Estimates for ideal, clean interfaces

[ML-estimated r2SCAN+rVV10] YGa₂(0001) on top of tin selenide (010) [Cmcm] (remark: this method failed a lab check: work of separation): work of separation (WoS) = 1.67 J/m^2
[ML-estimated r2SCAN+rVV10] gold(110) on top of CaAg(111): work of separation (WoS) = 2.43 J/m^2
[ML-estimated r2SCAN+rVV10] niobium monoxide (110) on top of KDyS₂(101̄4) (remark: this method failed a lab check: work of separation): work of separation (WoS) = 1.26 J/m^2
[ML-estimated r2SCAN+rVV10] CaTi₂O₄(010) on top of strontium carbonate (001) (remark: this method failed a lab check: work of separation): work of separation (WoS) = 1.28 J/m^2